These calculated values have been blurred a little, so none is exact.

For the Cl_O–N_O center in alpha-Al₂O₃, we find the approximate HSE06 binding energy (positive if they attract) (between neutral defects) to be 5.9 eV.
The top of the highest hop in which the guest moves for diffusion of iridium-site molybdenum via iridium vacancies in Ir, according to approximate r2SCAN, is 2.8 eV.
Here the segregation energy from the bulk for Ga for Ge in the film (site 15, with 6 Ti, 1 Ge and 1 Si as neighbours) at a contact of amorphous Ti0.50(Si,Ge)0.50 on Si0.5Ge0.5, wide sample 3 is given by approximate HSE06 (VASP, unrelaxed) as -0.4 eV.
Entry for Zr on Y's site next to interstitial O in cubic Y2O3 (Ia-3): approximate HSE06 binding energy (positive if they attract) (between neutral defects) = 3.03 eV.
